1. Ca2MgTiO5 (space group Ima2), (031) surface: ML-RPBE adsorption energy of OH calculated with the RPBE functional 0.3 eV